Surrogate-model predictions (not simulated directly)

an ML model of a dielectric-dependent hybrid + spin-orbit coupling gives YInO3/KTa0.5Sb0.5O3 on BaZrO3(001) (remark: this method failed a lab check) a valence band offset (YInO3 relative to KTa0.5Sb0.5O3) of 0.23 eV.

ML-r2SCAN+rVV10 gives the interface between Sr(111) and Mg-terminated MgB2(0001) (remark: this method failed a lab check) a work of separation W_sep of 1.35 J/m².